Learned estimates of DFT results:

ML-r2SCAN run on Ni₃Ir₂Ru₆ intermetallic (space group Imm2, orthorhombic), (1 1 0) slab finished: surface energy = 2.50 J/m2
ML-r2SCAN run on TiC (space group P-6m2), (10-12) surface finished: surface energy = 2.60 J/m2
ML-r2SCAN+rVV10 run on strontium platinum tin oxide (SrPtSn₂O₆) (space group Cmmm, orthorhombic), (0 2 1) slab finished: surface energy = 1.18 J/m2
ML-r2SCAN run on zinc zirconium nitride (ZnZrN) (space group Pbcm, orthorhombic), (1 1 0) slab finished: surface energy = 1.30 J/m2
ML-r2SCAN run on Ni2InAlO5 (space group P21/m), (101) surface finished: surface energy = 1.29 J/m2
ML-r2SCAN run on Na₂Sr₂Sn₁₅ intermetallic (space group R-3m, rhombohedral), (0001) slab finished: surface energy = 0.39 J/m2
ML-r2SCAN+rVV10 run on BaAu3Sn4 (space group P4/mmm), (103) surface finished: surface energy = 0.76 J/m2
ML-r2SCAN+rVV10 run on AgMgPS₄ (space group I-4, tetragonal), (1 0 0) slab finished: surface energy = 0.45 J/m2